Approximate values: calculated results with some random noise added.

Approximate DFT-r2SCAN | Niᵢ migration in α-quartz GeO₂ (P3₁21, +1 charge state, unpaired electrons: 1) | upper bound on the migration barrier (in all three dimensions) | 1.04 eV
Checked the approximate DFT-HSE06 binding energy (positive if they attract) (between neutral defects) for N on C's site next to O on C's site in 3C-SiC (F-43m) and got about -0.4 eV.
Going by approximate DFT-HSE06, the binding energy (positive if they attract) (between neutral defects) for Lu on Hf's site next to Sn on Hf's site in monoclinic HfO2 (P21/c) should be 0.21 eV.
The short answer is that the approximate DFT-HSE06 migration barrier (in all three dimensions) for Ru migration by the interstitial mechanism in ZnS (F-43m, zinc-blende, charge +2) (remark: If the spin changes on the way, to 2 unpaired electrons, the barrier in r2SCAN in the smaller cell could be as low as 1.80 eV; If the spin changes on the way, to 4 unpaired electrons, the barrier in r2SCAN could be as low as 1.71 eV; If the spin changes on the way, to 4 unpaired electrons, the barrier in HSE06 could be as low as 1.87 eV) is 2.02 eV.
Estimated binding energy (positive if they attract) (between neutral defects) for the fluorine–vacancy complex (F_O–V_O) in wurtzite BeO (approximate DFT-HSE06): about 0.95 eV.
Evaluating the transition level above valence band (0/-1) for the vacancy–hydrogen complex (V_Hf–Hᵢ) in monoclinic HfO₂ (P2₁/c) (remark: the host may rearrange around v_Hf–H_i(0)) with approximate PBE0 gives about 1.74 eV.
The short answer is that the approximate DFT-r2SCAN transition level above valence band (-4/-6) for the carbon–carbon complex (C_Al–C_Al) in sapphire (Al₂O₃) (remark: C_Al–C_Al(-4) may not be converged; C_Al–C_Al(-6) may not be converged) is 5.67 eV.
Based on approximate DFT-r2SCAN, the energy relative to the main interface site (in place of In, in the interior of In0.5Al0.5P) for Zn in place of Al, Ga or In at the interface of In0.5Al0.5P on In0.5Ga0.5P(001) (1.55×10¹⁴ per cm²) is estimated at 0.22 eV.
This section concerns MgCO₃(101̄4) covered by CaTe(100), whose valence offset (film less substrate) in approximate r²SCAN+rVV10 with HSE06 band edges is 4.2 eV.
According to approximate PBE0, the metastable transition level above valence band (+4/+3) for sulfur at the oxygen position in baddeleyite-type HfO₂ equals 2.13 eV.
Entry for the tin–vacancy complex (Sn_Si–V_O) in alpha-quartz SiO₂: approximate DFT-r2SCAN metastable transition level above valence band (+1/0) = 0.8 eV.
The approximate DFT-r2SCAN data give the upper bound on the migration barrier (in all three dimensions) for Fᵢ migration in WC-type TaN (P6̄m2) (remark: In r2SCAN a form with the displaced host atom further from the guest, or the host further rearranged, lies up to 1.2 eV below the lowest compact form) as 5.07 eV.
The approximate DFT-HSE06 functional places the binding energy (positive if they attract) (between neutral defects) for the calcium–fluorine complex (Ca_Y–F_O) in cubic Y₂O₃ at about 5.02 eV.
As for CaSO₄(100) covered by V₂O₅(001), the valence offset (film less substrate) with approximate r²SCAN+rVV10 with HSE06 band edges comes out at about -1.32 eV.
Within the approximate r²SCAN with HSE06 band edges approximation, the hole barrier for a C₄₉-TiSi₂ contact on ZnSe(001) (remark: this method failed a lab check: a barrier's change between two contacts on one III–V crystal; this method failed a lab check: a barrier's change between two nitrides or other such compounds on Si or Ge) takes the value 1.38 eV.
The valence offset (film less substrate) obtained with approximate r²SCAN+rVV10 with HSE06 band edges for F-43m BAs(110) on P21/c As2Se3(010) is about 0.8 eV.
Checked the approximate r²SCAN+rVV10 with HSE06 band edges hole barrier from the lower sheet into the upper for Bi2Te2S on In2Se3-tet (remark: this method failed a lab check: barrier for holes) and got -0.26 eV.
